Learned estimates of DFT results for materials that may not exist (not first-principles results).

With ML-r2SCANh, we obtain for KLa₄NbCrS₉O in P1̄ an ε∞ of 6.10.